crystal  symmetry  theory  remark  result
triclinic rubidium niobate  -  ML-r2SCAN meta-GGA  -  transverse sound speed 2.15 km/s
GeNiCu2  P4/mmm  ML-r2SCAN meta-GGA  -  resistivity times mean free path along worst axis 8.7 ×10⁻¹⁶ Ω m²
InPbSbO6  P21  ML-r2SCAN+rVV10  -  cohesive energy 4.36 eV/atom
Xe(100) (Fm-3m)/RuO2(110) (P42/mnm) stack  -  ML-r2SCAN+rVV10  -  shortest distance across 3.29 Å
CaAl3Ge  I4mm  ML-r2SCAN meta-GGA  -  bulk over shear modulus 3.69
Cs2CuNbS4  Imm2  ML-HSE06 hybrid DFT  -  predicted least direct gap with spin-orbit coupling 3.17 eV
Ni3GeAs  C2/m  ML-r2SCAN meta-GGA  -  rms Fermi velocity 3.93 ×10⁵ m/s
TiMnCo2Rh2Al2  P-4m2  ML-r2SCAN meta-GGA  -  volume 13.0 Å³ per atom
Fe3Ni6As14Ir3  P4/mcc  ML-r2SCAN meta-GGA  -  longitudinal sound speed 5.04 km/s
Ca2MnGe2O7  P-421m  ML-r2SCAN+U  -  log moment slope with log volume 0.04
SrLaSbSe  R3m  ML-r2SCAN+rVV10  -  electron mass (along c) 0.33 m_e
Sn4Ir2Bi3  C2/m  ML-r2SCAN meta-GGA  -  resistivity times mean free path along best axis 19.2 ×10⁻¹⁶ Ω m²
LiCo2F6  P-421m  ML-r2SCAN meta-GGA  -  largest atomic moment 2.96 μB
ScNiGa2 on ZnO(10-10)  -  ML-r2SCAN with HSE06 band edges  this method failed a lab check  hole barrier 2.84 eV
Sr5CaCu3Rh2  Cm  ML-r2SCAN meta-GGA  -  resistivity times mean free path along worst axis 39.5 ×10⁻¹⁶ Ω m²
SrTePBi2  I-4m2  ML-r2SCAN meta-GGA  -  reflectance (633 nm) 45.2 %